| compound | symmetry | case | functional | remark | result |
|---|---|---|---|---|---|
| bilayer ThTe2Br2 | - | - | ML-r2SCAN+rVV10 | this method failed a lab check | work of separation 0.229 J m⁻² |
| ZnPtF6(01-12) deposited on ZnSe(100), fit 2 | - | - | ML-r2SCAN+rVV10 with HSE06 band edges | - | VBM of ZnPtF6 relative to ZnSe -3.17 eV |
| CuGaTe2(110) on a BaAl2Te4(100) substrate | - | - | ML-r2SCAN+rVV10 | this method failed a lab check | work of separation 0.28 J m⁻² |
| rhodium | - | isolated Sn solute atom | ML-r2SCAN | - | enthalpy of dissolution of the solute from its elemental form -0.70 eV |
| amorphous SiO2/HfO2 stack with an oxide layer whose cations are 75% sodium and 25% terbium | - | - | ML-r2SCAN | a learned potential made the glass; this method failed a lab check; the HfO2 is largely crystalline | ΔVT -1.353 V |
| GeCr2O6 | C2/c, no. 15 | - | ML-r2SCAN+U and HSE06 | - | static dielectric constant 10.7 |
| HgGa4O7 | C2/c | Hg migration by the vacancy mechanism, charge: 2, path: the easiest | ML-HSE06 on a learned potential's paths | - | migration energy barrier 1.89 eV |
| Hg2Ge4BAuI12 | C2/m, no. 12 | - | ML-r2SCAN+rVV10 | - | electron effective mass m* 0.46 m0 |
| crystalline Hf3Pd in contact with ZrO2 | - | - | ML-r2SCAN | a learned potential made the glass; this method failed a lab check | effective work function (EWF) 3.60 eV |
| Sr3Ni2Ga2 | Pbcm | - | ML-r2SCAN | - | enthalpy of formation -0.33 eV per atom |
| GaSb/In0.5Al0.5Sb on Al0.75Ga0.25Sb(001) | - | - | ML-HSE06+SOC | this method failed a lab check | VBM of GaSb relative to In0.5Al0.5Sb 0.12 eV |
| C4H7K3O12P2 | P-1, no. 2 | - | ML-r2SCAN | - | static dielectric constant 5.08 |